Estimates, from a fitted model

Columns: ML-estimated refractive index; ML-estimated forbidden gap [eV]; ML-estimated Young's modulus [GPa]; ML-estimated Debye temperature [K]
MnSnC5Br3O5: 1.74 3.49 16.5 174
PrSeF: 2.52 2.27 119 312
P0.91As0.09: 3.36 0.44 53 304
Gd₃PON₄: 2.51 3.11 201 412
LiHgH4Cl3O2: 1.68 4.22 20.5 190
KGe₃SbO₉: 1.67 4.37 95 396
Pb0.621Cd0.225Zn0.075Sr0.079F2: 1.73 5.25 60 235
Ti₄Zr₃Ba₉O₂₃: 2.18 3.31 183 442
Bi₀.₉₄Hg₀.₀₆I: 3.57 0.54 19.4 103
VTeBr₇: 2.46 1.71 15.5 120
Ag2CoCuF7: 1.74 2.56 47.5 243
SrAg2S2: 2.48 2.10 63 233
Fe₂Rb₂S₃O₁₂: 1.62 3.32 65 372
AlLiF₄ (Pnma): 1.36 12.34 108 589
Ca₁.₀₃Mn₀.₇₈₉₆Ni₀.₀₅₀₄Mg₀.₁₁₅Fe₀.₀₁₅C₂O₆: 1.69 4.22 102 511
LaNb₀.₂₃Co₀.₇₇O₃: 2.28 1.72 168 420
ZrH₈N₂F₆: 1.47 7.33 35.5 364
PbNaF₃: 1.64 4.92 49.7 249
MgC₂O₂: 1.74 4.35 106 571
FeRbC₄O₄: 1.64 3.85 35.5 293
Ta₂FeSr₃O₉: 2.12 2.07 175 412
ZrLaCl₇: 1.83 4.76 28.5 201
ZrLiNO: 2.39 3.16 219 591
Al₅AgS₈: 2.25 3.33 62 341